| formula | method | remark | VBM of the first layer relative to the second layer [eV] |
|---|---|---|---|
| β-Al0.5In0.25Ga1.25O3/β-Al1.5Ga0.5O3 on β-Ga2O3(−201) | an ML model of a dielectric-dependent hybrid+SOC | this method failed a lab check | 0.52 |
| LaAl0.75Sc0.25O3/PbSnO3 on PbTiO3(001) | an ML model of a dielectric-dependent hybrid+SOC | this method failed a lab check | -0.54 |
| Y$_{0.5}$Bi$_{0.5}$Sc$_{0.75}$Lu$_{0.25}$O$_3$/LaScO$_3$ heterojunction on a (001) BiScO$_3$ substrate | an ML model of a dielectric-dependent hybrid+SOC | this method failed a lab check | 0.93 |
| BiScO$_3$/KTa$_{0.25}$Nb$_{0.75}$O$_3$ heterojunction on a (001) BiScO$_3$ substrate | an ML model of a dielectric-dependent hybrid+SOC | this method failed a lab check | 0.56 |
| Ca$_{0.5}$Pb$_{0.5}$HfO$_3$/Ca$_{0.5}$Pb$_{0.5}$SnO$_3$ heterojunction on a (001) Ba$_{0.5}$Pb$_{0.5}$TiO$_3$ substrate | an ML model of a dielectric-dependent hybrid+SOC | this method failed a lab check | 0.40 |
| β-Al0.75In0.5Ga0.75O3/β-Al1.25In0.25Ga0.5O3 on β-Al1.5In0.5O3(001) | an ML model of a dielectric-dependent hybrid+SOC | this method failed a lab check | 0.33 |
| β-Al0.75In0.5Ga0.75O3/β-Al1.5In0.5O3 on β-Al0.25In0.5Ga1.25O3(−201) | an ML model of a dielectric-dependent hybrid+SOC | this method failed a lab check | 0.35 |
| KTa$_{0.5}$Sb$_{0.5}$O$_3$/Ba$_{0.5}$Sr$_{0.5}$Sn$_{0.75}$Ge$_{0.25}$O$_3$ heterojunction on a (001) AgNbO$_3$ substrate | an ML model of a dielectric-dependent hybrid+SOC | this method failed a lab check | -0.30 |